Estimated by a model fitted to DFT

Pt(111) on TaN-terminated ε-TaN-type TaN(0001) was studied in estimated r2SCAN+rVV10 (remark: this method has passed no lab check, and failed one on pairs that react), where its work of separation equals 2.6 J/m².

Within estimated r2SCAN+rVV10, a film of Fm-3m TaN(100) on Fm-3m La(111) is found to have a work of separation of 2.5 J/m².

Within estimated r2SCAN+rVV10, Cmcm ZrSi2(021) on P6/mmm YSi2(11-20) is found to have a work of separation of 1.7 J/m².

a film of Fm-3m NiSi2(111) on I4/mcm Ta2Si(112) was studied in estimated r2SCAN+rVV10, where its work of separation equals 3.6 J/m².